# Output of a DFT surrogate (not calculations)

When the point defect F_{Te} in MgTe (magnesium telluride) in P6₃/mmc, #194 (at the chemical potential limit most favorable to the defect) is calculated with ML-r2SCAN+rVV10 with HSE06 band edges (remark: further charges may be stable), the formation energy in the +1 charge state with the Fermi level at the valence band maximum is 0.1 eV.
We ran ML-r2SCAN with HSE06 band edges on the point defect Mo_{Er} in ErMoS₄F in P2₁/c, #14 (at the chemical potential limit most favorable to the defect) (remark: further charges may be stable) and found that its formation energy in the +1 charge state with the Fermi level at the valence band maximum is 1.1 eV.
When I on O's site in BiSbO4 in C2/c (in the growth that favours it most) is calculated with ML-r2SCAN with HSE06 band edges (remark: further charges may be stable), the formation energy in the +1 charge state with the Fermi level at the valence band maximum is 0.7 eV.
When the point defect V_{Zn} in Ba₃SrZn₂W₂O₁₂ in R3m, #160 (at the chemical potential limit most favorable to the defect) is calculated with ML-r2SCAN with HSE06 band edges (remark: further charges may be stable), the formation energy in the +1 charge state with the Fermi level at the valence band maximum is 2.3 eV.